Estimates for ideal, clean interfaces

Task: estimate the ML-estimated r2SCAN+rVV10 result for a trigonal MgBe$_2$N$_2$(0001)/rhombohedral YOF(0001) stack.
Answer: work of separation W$_{sep}$ 0.45 J m⁻²